Approximate values: calculated results with some random noise added.

The short answer is that the approximate r2SCAN meta-GGA minimum energy found with respect to the nearest pair for charge 0 and defect–defect distance 4.47 Å for a hafnium-on-yttrium substitution paired with a nitrogen-on-oxygen substitution in C-type Y₂O₃ is 0.3 eV.
The entry for Tl_Ge at the GaAs/Ge(110) heterointerface (1.46×10¹⁴ atoms/cm²) records the approximate r2SCAN meta-GGA interface segregation energy E_seg with respect to bulk Ge as -0.1 eV.
The approximate HSE06 hybrid DFT value of the metastable trap depth E_c − E_t (+1/0) for a fluorine-on-nitrogen substitution in hexagonal GaN is 0.6 eV.
The value we adopt for the approximate r2SCAN meta-GGA interface segregation energy E_seg with respect to bulk Si of the Si₀.₅Ge₀.₅/Si(111) heterojunction with F incorporated interstitially at the interface (0.65×10¹⁴ atoms/cm²) (remark: the alloy is an ordered stand-in) is -0.1 eV.
We consider monolayer Bi₂Te₂Se stacked on monolayer SnS (remark: this method failed a lab check: barrier for holes), for which the approximate r²SCAN+rVV10 with HSE06 band edges valence-band offset (SnS minus Bi₂Te₂Se) is 0.75 eV.
The entry for a carbon-on-silicon substitution paired with a phosphorus-on-germanium substitution in zinc-blende Si₀.₅Ge₀.₅ (chemically ordered alloy) (remark: C_Si–P_Ge(+1) can rearrange into a lower defect; C_Si–P_Ge(0) can rearrange into a lower defect) records the approximate HSE06 hybrid DFT trap depth E_c − E_t (+1/0) as 0.65 eV.
Modelling silicon-vacancy-assisted migration of silicon-site antimony in C1 Si1 (P6₃mc, 4H, +1 charge state, unpaired electrons: 2) with approximate r2SCAN meta-GGA, one finds that the maximum saddle-point energy of jumps in which the solute moves is 4.78 eV.
The approximate HSE06 hybrid DFT prediction for the binding energy E_b for neutral defects (energy released on pairing) of substitutional gold paired with a manganese interstitial in diamond cubic Si is 1.46 eV.
Within approximate r2SCAN meta-GGA, the grain-boundary segregation free energy ΔG_seg for Zr in Cu at 500 K comes to about -0.8 eV.
The approximate r2SCAN meta-GGA result for the upper-bound estimate of the three-dimensional migration energy barrier of migration of the phosphorus interstitial in ordered Hf₀.₅Zr₀.₅O₂ (Pc, ordered ferroelectric, +5 charge state) (remark: r2SCAN's barrier changed by -0.33 eV from the smaller supercell to the larger, so it may not be converged in the cell's size) is about 3.26 eV.
In approximate r²SCAN (Ansatz, unrelaxed), the bulk-to-site segregation energy associated with P substituting for Si in plane 5 (site 1, 4 Si neighbors) at the a-Co₀.₅₀Si₀.₅₀/Si interface, sample 1 is about -0.7 eV.
The approximate r²SCAN with HSE06 band edges number for the hole Schottky barrier of a crystalline Ir₃Nb gate electrode on a-Al₂O₃, with 2 O/nm² at the interface (remark: a learned potential made the glass; doubtful) is 3.16 eV.
Within approximate HSE06 hybrid DFT, the metastable trap level E_t − E_v (+3/+2) for a vacancy of O next to a vacancy of O in rutile GeO2 (P42/mnm) comes to 0.5 eV.
Within approximate r2SCAN meta-GGA, the trap level E_t − E_v (0/-2) for a chlorine-on-oxygen substitution paired with a nitrogen-on-oxygen substitution in alpha-Al₂O₃ (R3̄c) (remark: the host may rearrange around Cl_O–N_O(-2); at or just beyond a band edge in HSE06) comes to 7.11 eV.
Checked the approximate r2SCAN meta-GGA upper-bound estimate of the three-dimensional migration energy barrier for titanium-vacancy-assisted migration of titanium-site platinum in Si2 Ti1 (Fddd, C54) and got about 4.57 eV.
